Predictions of a model fitted to DFT.

## tetragonal Sc₂MoGe₂ (P4/mbm), (110) surface
ML-r²SCAN results
vacuum work function: 3.6 eV

## orthorhombic NaCrIrSe₄ (Imma)
ML-r²SCAN results
m_e*: 0.7 m0

## CsTlMnBr4 (P21/m), (100) surface
ML-r2SCAN+U+rVV10 results
ionization energy: 6.1 eV

## tetragonal ScVO₄ (I4₁/amd), (103) surface, from the bulk band edges
ML-HSE06 results
ionization energy: 8.9 eV

## tetragonal ordered InSb₀.₅P₀.₅ (I-42d), tin-for-indium substitution
ML-HSE06 results
remark: further charges may be stable
transition level ε(0/+) measured from the VBM: 0.8 eV

## rhombohedral Sn₂LaBiO₆ (R-3)
ML-r²SCAN results
predicted VBM–CBM gap: 2.3 eV

## orthorhombic Hf₃GeSi (Cmmm)
ML-r²SCAN results
rigidity modulus: 98 GPa

## a-Ge–Si–Te–Se (20 at.% Ge, 12 at.% Si, 8 at.% Te and 60 at.% Se)
ML-HSE06 results
remark: a learned potential made the glass
predicted band gap excluding tail states: 2.2 eV

## monoclinic Bi₁₈Pd₇RhO₁₄ (P2/m)
ML-r2SCAN+rVV10 results
predicted VBM–CBM gap: 0.0 eV

## F-43m AlP(110) on I-42d AgGaS2(110)
ML-r2SCAN+rVV10 results
remark: this method failed a lab check
ideal work of separation: 1.6 J/m^2

## triclinic Hf₂Ag₁₄Sn₄Se₁₅ (P-1)
ML-r²SCAN results
remark: without LO-TO splitting
maximum zone-center phonon frequency (no LO-TO splitting): 227 cm⁻¹

## orthorhombic Th₂HfNbSb₂ (Immm)
ML-r²SCAN results
predicted VBM–CBM gap: 0.0 eV

## MgZn4Se5 (I-4m2)
ML-r²SCAN results
clamped-ion permittivity ε_∞ computed with the r2SCAN functional: 5.9

## cubic W₃Al₂C (P4₁32)
ML-r²SCAN results
predicted VBM–CBM gap: 0.0 eV

## GeIr2RuO8 (C2/m)
ML-PBEsol results
electrical resistivity at 300 K: 29 micro-ohm cm

## ZnO (000-1)/Nb₃Pt interface
ML-r2SCAN with HSE06 band edges results
remark: this method failed a lab check
Schottky barrier to the conduction band: 0.2 eV